interface between CuGa₂ and Si(001), with S segregated at the interface; ML-r2SCAN; areal energy density of the interface 0.64 J/m²